Properties predicted by machine learning for materials that may not exist

Compound  Method  Result
zinc selenide (100)/barium fluoride (111)  ML-r2SCAN+rVV10 with HSE06 band edges  valence-band offset (ZnSe minus BaF2) 4.55 eV
zinc tungstate (110)/silicon(111)  ML-r2SCAN+rVV10 with HSE06 band edges  valence-band offset (ZnWO4 minus Si) -3.40 eV
P-421m BaS3(100) on Pnnm RuSb2(010), fit 2  ML-r2SCAN+rVV10 with HSE06 band edges  valence-band offset (BaS3 minus RuSb2) -0.70 eV
calcium chromate (101)/indium phosphate (112)  ML-r2SCAN+rVV10 with HSE06 band edges  valence-band offset (CaCrO4 minus InPO4) -0.09 eV
Pbam Bi2Al4O9(010) on Fd-3m Ge(110)  ML-r2SCAN+rVV10 with HSE06 band edges  valence-band offset (Bi2Al4O9 minus Ge) -3.15 eV
indium disilicate (110)/Sr4As2O(001)  ML-r2SCAN+rVV10 with HSE06 band edges  valence-band offset (In2Si2O7 minus Sr4As2O) -3.69 eV
Pm-3m RbCaF3(100) on P3221 SiO2(10-10)  ML-r2SCAN+rVV10 with HSE06 band edges  valence-band offset (RbCaF3 minus SiO2) -0.69 eV
P63/mmc MoTe2(0001) on Pa-3 SrN2O6(110)  ML-r2SCAN+rVV10 with HSE06 band edges  valence-band offset (MoTe2 minus SrN2O6) 4.18 eV